Learned estimates of DFT results for materials that may not exist.

With ML-r2SCAN+rVV10, we obtain for Cl2 H8 N4 O1 (C2/c) a m<sub>e</sub>* of 0.70 m_0.